Crystal, Space group, Method, n
Sc₂Zr₂EuLaRa₂O₁₂, P2₁/c, "ML-LDA, of the electrons alone, at long wavelengths", 2.27
InBe₂Sc₃Se₄S₄, P4/nmm, ML-HSE, 2.67
Cs2Au2Sn, I-42d, ML-r²SCAN, 3.07
ordered LuI₀.₅Br₂.₅, F222, ML-HSE, 1.80